Estimated by a model fitted to DFT

- monoclinic HfO₂, pair made of an O interstitial and Y on the Hf site: surrogate HSE binding energy of the complex ((Y_Hf–Oᵢ)³⁻ from Y_Hf⁻ + Oᵢ²⁻, isolated defects minus complex) -0.07 eV
- SiC [F-43m], In migration by the vacancy mechanism, 3C, on Si's site, paired with a vacancy of Si, charge +1: estimated r²SCAN migration barrier 6.83 eV